Learned estimates of DFT results for materials that may not exist (not first-principles results):

We ran ML-r2SCAN meta-GGA on the Rh2Te(001) surface [C2/m] and found that its work function φ is 4.41 eV.